ML-r²SCAN+rVV10 predicts that single-layer Bi₂Te₃ on a ZrTe₂ electrode has a unrelaxed work of separation of 0.25 J/m². ML-r²SCAN+rVV10 gives single-layer WSi₂N₄ on a Ru(101̄0) electrode a unrelaxed work of separation of 0.61 J/m². ML-r²SCAN+rVV10 predicts that single-layer GeSe on an Ir(111) electrode has a unrelaxed work of separation of 2.07 J/m². ML-r²SCAN+rVV10 gives single-layer BiOBr on a RuAl(110) electrode a unrelaxed work of separation of 0.51 J/m². ML-r²SCAN+rVV10 predicts that single-layer GaSe on a Ru(101̄0) electrode has a unrelaxed work of separation of 1.25 J/m². ML-r²SCAN+rVV10 gives single-layer α-In₂Se₃ (tetrahedral In down) on a Sn(100) electrode a unrelaxed work of separation of 0.30 J/m². ML-r²SCAN+rVV10 gives monolayer GeSe on HfN(100) a unrelaxed work of separation of 1.68 J/m². ML-r²SCAN+rVV10 gives monolayer GeSe on Cd(0001) a unrelaxed work of separation of 0.55 J/m². ML-r²SCAN+rVV10 predicts that single-layer WS₂ on a Ca₂N electrode has a unrelaxed work of separation of 1.41 J/m². ML-r²SCAN+rVV10 predicts that single-layer SnS on an Y(101̄0) electrode has a unrelaxed work of separation of 4.47 J/m². ML-r²SCAN+rVV10 gives monolayer HfS2 on Ga(010) a unrelaxed work of separation of 0.63 J/m². ML-r²SCAN+rVV10 gives monolayer HfSe2 on NiTe2 a unrelaxed work of separation of 0.28 J/m². ML-r²SCAN+rVV10 predicts that single-layer PdSe₂ on a Re(0001) electrode has a unrelaxed work of separation of 4.02 J/m². ML-r²SCAN+rVV10 gives single-layer PtS₂ on a Rh(110) electrode a unrelaxed work of separation of 2.28 J/m². ML-r²SCAN+rVV10 predicts that monolayer SnSe on TiN(100) has a unrelaxed work of separation of 0.79 J/m². ML-r²SCAN+rVV10 gives monolayer PtS2 on Cd(10-10) a unrelaxed work of separation of 0.51 J/m². ML-r²SCAN+rVV10 gives monolayer HfS2 on In(101) a unrelaxed work of separation of 0.50 J/m². ML-r²SCAN+rVV10 gives single-layer MoSSe (Se side down) on a TaN(110) electrode a unrelaxed work of separation of 1.36 J/m². ML-r²SCAN+rVV10 gives single-layer MoS₂ on a ZrC(100) electrode a unrelaxed work of separation of 0.58 J/m². ML-r²SCAN+rVV10 predicts that single-layer WSe₂ on a NiTe₂ electrode has a unrelaxed work of separation of 0.30 J/m². ML-r²SCAN+rVV10 gives single-layer ZrNCl on a ZrC(100) electrode a unrelaxed work of separation of 0.52 J/m². ML-r²SCAN+rVV10 predicts that single-layer Bi₂Se₃ on an As(0001) electrode has a unrelaxed work of separation of 0.28 J/m². ML-r²SCAN+rVV10 predicts that single-layer MoS₂ on a Rh(111) electrode has a unrelaxed work of separation of 1.67 J/m². ML-r²SCAN+rVV10 gives single-layer MoSe₂ on a Sc(101̄0) electrode a unrelaxed work of separation of 2.92 J/m².